compound & space group & method & predicted energy gap [eV] \\
\hline
CoHg$_{4}$ & I4/m, #87 & ML-r²SCAN & 0.00 \\
Ac$_{2}$CaIn$_{2}$LiN$_{5}$ & P2$_{1}$/c, #14 & ML-r²SCAN & 1.45 \\